ML estimates for materials that may not exist (not first-principles results):

When tetragonal TiSiRh4Zn2 in P4/mmm, No. 123 is calculated with ML-DFT (r2SCAN), the elastic constant (C13) is 183 GPa.

We ran ML-r²SCAN shifted to the HSE06 gap on hexagonal Th7Sb6F10 in P-6, No. 174 and found that its estimated onset above band gap is 0.287 eV.

When cubic IrRu7 in Fm-3m, No. 225 is calculated with ML-DFT (r2SCAN), the lead of parallel spins over the best other order is 15 meV per magnetic atom.

When orthorhombic NbTi4B6 in Cmmm, No. 65 is calculated with ML-DFT (r2SCAN), the reflectance (450 nm) is 47.3 %.

We ran ML-DFT (r2SCAN) on tetragonal Nb2EuO6 in I-4m2, No. 119 and found that its transverse sound speed is 3.19 km/s.

We ran ML-r²SCAN+rVV10 and r²SCAN on triclinic InAlAsP4 in P1, No. 1 and found that its largest clamped film e31f is 0.200 C/m².

When a Si interstitial defect in rhombohedral ordered Ga0.5Al1.5O3 in R-3, No. 148 is calculated with ML-r²SCAN, against HSE06's band edges, the defect's deepest level, from the nearer band edge is 2.29 eV.

We ran ML-DFT (r2SCAN) on Sr10Y2Zn17Ni in I4/mmm and found that its volume is 25.2 Å³/atom.

We ran ML-r²SCAN+U on orthorhombic Ni3La4O10 in Cmce, No. 64 and found that its hydrostatic bulk modulus is 164 GPa.

We ran ML-r²SCAN+rVV10 on a Pd7Se4(100)/AlSb(110) junction and found that its shortest distance across is 2.41 Å.

We ran ML-HSEsol on rhombohedral Ti2BiLiO6 in R3m, No. 160 and found that its volume is 11.6 Å³/atom.

When hexagonal LaBiBr6 in P6, No. 168 is calculated with ML-r²SCAN+rVV10, the distance to the next conduction band is 0.01 eV.

When the (110) surface of Ac3Mg2 in P4/mbm is calculated with ML-DFT (r2SCAN), the tensile surface stress averaged over directions is 0.42 N/m.

We ran ML-DFT (r2SCAN) on KMo2SbO8 in C2/c and found that its hole polaron binding is 283 meV.

We ran ML-r²SCAN+rVV10 on trigonal BiIn5Se in P-3m1, No. 164 and found that its Debye temperature is 140 K.

When triclinic C8H8Cl2O4S in P-1, No. 2 is calculated with ML-r²SCAN+rVV10, the distance to the next valence band is 0.078 eV.

When tetragonal PtAg2MgSe2S2 in I-42m, No. 121 is calculated with ML-DFT (r2SCAN), the largest longitudinal d is 7.3 pC/N.

We ran ML-r²SCAN+SOC on Fr2NaScCl6 in R-3m and found that its r2SCAN gap with the coupling is 4.40 eV.

When tetragonal IrMo3Ta4 in P4/mmm, No. 123 is calculated with ML-DFT (r2SCAN), the interband ε2 (0.75 eV) is 53.

When rhombohedral Ru3In4Zn12Zr3 in R-3m, No. 166 is calculated with ML-DFT (r2SCAN), the largest spin moment within a sphere is 0.41 μB.

When tetragonal ordered Zr1.5Ti0.5Te in P4mm, No. 99 is calculated with ML-DFT (r2SCAN), the highest plasma frequency is 2.79 eV.

We ran ML-DFT (r2SCAN) on hexagonal Mo2Si3Ni in P63/mmc, No. 194 and found that its permittivity at 633 nm (ε1) is 10.4.

When hexagonal Al6Pt4Ba in P-6m2, No. 187 is calculated with ML-DFT (r2SCAN), the interband ε2 (3 eV) is 9.3.

We ran ML-DFT (r2SCAN) on tetragonal CdCuSr2O4 in P4/mmm, No. 123 and found that its hole mass (in the ab plane) is 0.33 m_e.